compound, space group, case, theory, remark, result
MnCO3, R-3c, "(10-14) surface, from the bulk band edges", ML-r2SCAN+U, -, ionisation energy 6.42 eV
orthorhombic Pt1 Ti2(010) slab, "Cmmm, no. 65", -, ML-r2SCAN, -, workfunction 4.18 eV
PtTe/Si (110) interface, -, -, ML-r2SCAN with HSE06 band edges, this method failed a lab check, Schottky barrier to the conduction band 0.66 eV
Pb2GdCu2RuO8, P2, -, ML-r2SCAN, without LO-TO splitting, highest Γ-point phonon frequency 675 cm-1
tetragonal Mg1 Pd2 Zn1, "P4/mmm, no. 123", -, ML-r2SCAN, -, ΔE_f -0.68 eV/atom
cubic Cr2 Ga1 Se4(110) slab, "Fd3̄m, no. 227", -, ML-r2SCAN, -, energy of sulfur adsorption with the regularized-restored SCAN (r²SCAN) functional -0.62 eV
orthorhombic beryllium silicon nitride (BeSiN₂), "Pca2₁, no. 29", -, ML-r2SCAN, -, ΔE_f -1.40 eV/atom
Ba2Sr2FeSn2Pd, C2, -, ML-r2SCAN, -, bulk modulus B_0 29.6 GPa